Machine-learning estimates for real and hypothetical materials:

| formula | space group | case | functional | remark | result |
|---|---|---|---|---|---|
| Ti6TlS4N4 | Pc, monoclinic | - | ML-DFT (r2SCAN) | - | modulus of elasticity in tension 87 GPa |
| Ba3Ag | Cmcm | - | ML-DFT (r2SCAN) | - | best-axis ρλ 31.2 ×10⁻¹⁶ Ω m² |
| Bi(SO4)F | C2/c | at 300 K | ML-DFT (r2SCAN) | - | lattice thermal conductivity κ_L for 100 nm grains 1.07 W/mK |
| PtPd3Si3 | Imm2, orthorhombic | - | ML-DFT (r2SCAN) | - | largest principal value of ω_p 4.94 eV |
| Al4LaSr | F-43m, cubic | - | ML-DFT (r2SCAN) | - | interband contribution to ε_2 at 0.5 eV 82 |
| Hg3BeF8 | C222, orthorhombic | 300 K | ML-r2SCAN+U | - | coherence contribution to lattice thermal conductivity in percent 34.5 |
| ThLiCsSe3 | Cmcm, orthorhombic | - | ML-DD-r2SCANH with spin-orbit coupling | - | DD-r²SCANH E_g(min. direct) − E_g(fundamental) 0.100 eV |
| CaSbO2F | P21/m, monoclinic | - | ML-r2SCAN shifted to the HSE06 gap | - | zero-frequency electronic birefringence Δn(0) 0.125 |
| SrCaTi2PbO7 | Fm-3m | - | ML-hybrid DFT (HSE06) | - | birefringence δ 0.000 |
| Zn0.6875Cd0.3125S0.125Se0.875/AlAs1−xSbx (x = 0.1875) interface on InP(001) | - | - | ML-HSE06 with spin–orbit coupling | - | predicted energy gap of Zn0.6875Cd0.3125S0.125Se0.875 1.82 eV |
| Bi2MnLa4 | I4/mmm, tetragonal | - | ML-r2SCAN+rVV10 | - | interband contribution to ε_2 at 2 eV 12.6 |
| Ga3Ni2Ag3 | P-62m | - | ML-DFT (r2SCAN) | - | DOS(E_F) 0.311 per eV per atom |
| Re2P contact on Si (100), with segregated Mg | - | - | ML-r2SCAN with HSE06 band edges | this method failed a lab check | Schottky barrier height for holes 0.67 eV |
| Be2AlRh5U2 | P4/mbm, tetragonal | - | ML-DFT (r2SCAN) | - | solar absorptance α_s (opaque) 43.7 % |
| Pt3PdHf2 | Pmc21, orthorhombic | - | ML-DFT (r2SCAN) | - | ρ_0 × λ 36.9 ×10⁻¹⁶ Ω m² |
| BaTeO3 | P21/c, monoclinic | - | ML-GW (G0W0@r2SCAN) | - | predicted band gap with SOC 5.85 eV |
| TiSc4Sb2Te | P2/m, monoclinic | - | ML-r2SCAN+rVV10 | - | Re ε_r at 633 nm wavelength 5.0 |
| SnCd2GeP4 | I-4, tetragonal | Ta replacing Ge (Ta_Ge), at the chemical potential limit most favorable to the defect | ML-r2SCAN with HSE06 band edges | further charges may be stable | E_f(q = -1, E_F = E_VBM) 3.76 eV |
| InY4LiTe8 | Cc, monoclinic | (010) surface plane | ML-r2SCAN+rVV10 | - | predicted band gap energy at the crystal face 0.66 eV |
| CrFrP2S7 | C2, monoclinic | - | ML-r2SCAN and HSE06 | - | IR intensity of the most intense mode 973 km/mol |
| BaCu2O4 | I41/a | - | ML-hybrid DFT (HSE06) | - | predicted band gap with SOC 2.24 eV |
| In2CaCN4 | I-42m, tetragonal | - | ML-DFT (r2SCAN) | - | m_e* (DOS) 0.30 m0 |
| WTaSrO6 | P42nm, tetragonal | - | ML-r2SCAN+U | - | theoretical density 7.57 g cm⁻³ |
| Pb5Ca | P4/mmm, tetragonal | - | ML-DFT (r2SCAN) | - | transverse sound velocity 1.015 km s⁻¹ |
| InBiGeSe4 | P4/nnc, tetragonal | - | ML-r2SCAN shifted to the HSE06 gap with spin–orbit coupling | - | direct-transition absorption coefficient α(589 nm) 23.6 per μm |
| Rh3Y2Ge | Pnnm, orthorhombic | - | ML-DFT (r2SCAN) | - | second-order elastic constant C66 45.0 GPa |
| AgBC4O8 | Cmcm | at 300 K | ML-DFT (r2SCAN) | - | lattice thermal conductivity along the c axis 1.29 W/mK |
| Ru3IrNi2Zr2 | P21/c, monoclinic | - | ML-DFT (r2SCAN) | - | largest phonon DOS gap 0 1/cm |
| Pt7Ni2In3 | Fmmm | - | ML-DFT (r2SCAN) | - | Re ε_r at 633 nm wavelength -7.8 |
| Ta2Se5 | Cc, monoclinic | - | ML-optB86b-vdW | - | magnetic moment per atom 0.000 Bohr magnetons per atom |
| C22H26O4 | P-1, triclinic | - | ML-r2SCAN+rVV10 | - | θ_D (from mean phonon frequency) 2153 K |
| PtAuMn | Cmcm | - | ML-DFT (r2SCAN) | - | formation energy with SOC -0.39 eV atom⁻¹ |